YB12 deposited on GaN(000-1)
functional: ML-r²SCAN with HSE06 band edges
remark: this method failed a lab check
electron barrier: -0.08 eV

Y deposited on F-terminated diamond(110)
functional: ML-r²SCAN with HSE06 band edges
remark: this method failed a lab check
electron barrier: 1.03 eV

SrVO3 deposited on GaP(001)
functional: ML-r²SCAN with HSE06 band edges
remark: this method failed a lab check
electron barrier: 1.22 eV

Zr5Si3 deposited on GaN(10-10)
functional: ML-r²SCAN with HSE06 band edges
remark: this method failed a lab check
electron barrier: 0.80 eV

ScPt3 deposited on AlN(0001)
functional: ML-r²SCAN with HSE06 band edges
remark: this method failed a lab check
electron barrier: 3.16 eV

Pt2Sn3 deposited on GaP(001)
functional: ML-r²SCAN with HSE06 band edges
remark: this method failed a lab check
electron barrier: 1.35 eV

ScP deposited on GaN(0001)
functional: ML-r²SCAN with HSE06 band edges
remark: this method failed a lab check
electron barrier: 1.11 eV

ZrNi deposited on AlN(0001)
functional: ML-r²SCAN with HSE06 band edges
remark: this method failed a lab check
electron barrier: 2.77 eV

V2C deposited on Si(110)
functional: ML-r²SCAN with HSE06 band edges
remark: this method failed a lab check
electron barrier: 0.46 eV

Hf3Si2 on H-terminated diamond(111)
functional: ML-r²SCAN with HSE06 band edges
remark: this method failed a lab check
electron barrier: 4.75 eV

Zr5Ge3 deposited on GaP(110)
functional: ML-r²SCAN with HSE06 band edges
remark: this method failed a lab check
electron barrier: 1.08 eV

CuAl on InP(001)
functional: ML-r²SCAN with HSE06 band edges
remark: this method failed a lab check
electron barrier: 0.26 eV

Hf3Si2 on AlGaN2(0001)
functional: ML-r²SCAN with HSE06 band edges
remark: this method failed a lab check
electron barrier: 0.76 eV

RuO2 deposited on Ga2AsSb(001)
functional: ML-r²SCAN with HSE06 band edges
remark: this method failed a lab check
electron barrier: 0.30 eV

YRh5 deposited on β-Ga2O3(001)
functional: ML-r²SCAN with HSE06 band edges
remark: this method failed a lab check
electron barrier: 0.35 eV

Yb deposited on AlGaN2(10-10)
functional: ML-r²SCAN with HSE06 band edges
remark: this method failed a lab check
electron barrier: 1.87 eV